Estimates, from a fitted model

Columns: ML-estimated bulk modulus B [GPa]; ML-estimated formation enthalpy per atom [eV/atom]; ML-estimated volume per atom [Å³/atom]; ML-estimated Vickers hardness [GPa]
Ga2GeO4 64 -1.99 13.72 6.4
SrCo1.89Ni0.11As2 65 -0.62 18.25 4.8
Ca3Bi2 38 -0.96 32.7 1.3
BiAlO2 (P63/mmc) 140 -2.23 13.73 7.6
LaFe5 90 0.00 15.59 4.0
dysprosium(III) selenide (Dy2Se3) 71 -2.10 25.4 2.9
GeB5Cl11C3 10 -0.72 22.5 1.8
PrAl3B4Se12 (C2/c, monoclinic) 37 -0.79 22.8 3.4
Yb3CoO6 160 -3.14 12.37 11
EuGaSn0.6B0.4 52 -0.60 23.9 3.4
BClO 10 -1.89 18.66 2.7
CeAl4Cu 90 -0.44 18.70 5.4
Co(BrO3)2 24 -0.27 14.70 2.5
monochlorosilane (SiH3Cl) 6.8 -0.37 16.20 1.0
HoAs4 66 -0.64 22.0 3.8
NaCaMg1.6Co0.4F7 71 -3.62 12.32 3.4
YbNi12 170 -0.13 11.95 2.9
chromium trihydride (CrH3) 66 0.09 6.75 5.5
LiO3Cl (P63) 27 -0.78 12.78 1.6
Al4Pt3O12 240 -2.08 9.57 18
Ba3.4Ca0.6As2.6 33 -1.26 35.5 2.1
ZrZnO4 180 -2.49 11.40 10
Ce5O7 (C2/m, monoclinic) 110 -3.74 16.13 7.1
NH4P4O6Cl 18 -1.40 13.08 2.0